Surrogate-model predictions

1. P6/mmm TiB2(10-12) on Immm Na2PtO2(010): ML-predicted r2SCAN+rVV10 (remark: this method failed a lab check: work of separation) ideal work of separation 1.9 J/m2
2. Nb₃Al₂C(100) on ZrSi₂(010): ML-predicted r2SCAN+rVV10 ideal work of separation 3.76 J/m2
3. AlNbO₄(001) on Li₃N(11-20): ML-predicted r2SCAN+rVV10 ideal work of separation 1.96 J/m2
4. Fd-3m ZrMo2(111) on Pm-3m TmIn3(110): ML-predicted r2SCAN+rVV10 ideal work of separation 3.32 J/m2